# A fitted model's guesses (not first-principles results)

[ML-r2SCAN+rVV10 with HSE06 band edges] Pn-3m SiC2N4(110) on Ia-3 AgSbF6(100): barrier height for holes going from SiC₂N₄ to AgSbF₆ = 0.40 eV
[ML-HSE06] Pr₂Te₄O₁₁ in C2/c (remark: 4f levels left out): predicted band-gap energy = 4.66 eV
[ML-r2SCAN+rVV10] Cs2ThSe3 in C2/m: predicted band-gap energy = 2.78 eV
[ML-PBEsol+SOC] calcium rhodium oxide (CaRh₂O₂) in I4/mmm: electron-phonon resistivity at 300 K = 18.1 μΩ-cm